Estimates from a network trained on simulations for real and hypothetical materials (not simulated directly).

[ML-r2SCAN+rVV10] RbErS2 (rubidium erbium sulfide) (space group No. 166): highest longitudinal phonon frequency at gamma = 300 cm-1
[ML-r2SCAN+rVV10 shifted to the HSE06 gap] ZnC4NH3Br (space group No. 2): predicted onset above band gap = 0.131 eV
[ML-r2SCAN meta-GGA] NiRh6Sb (nickel rhodium antimonide) (space group No. 225): magnetisation = 0.253 T
[ML-r2SCAN meta-GGA] Nb4IrB4 (niobium iridium boride) (space group No. 71): log moment slope with log volume = 5.40